Q: What does ML-r2SCAN meta-GGA give for Ba2YAlO5 (Ima2)?
A: The integrated intensity of the strongest infrared absorption band is 906 km/mol.

Task: estimate the ML-r2SCAN meta-GGA result for TiMnRuGa (Pmmm).
Answer: resistivity–mean free path product along the best axis 14 ×10⁻¹⁶ Ω m²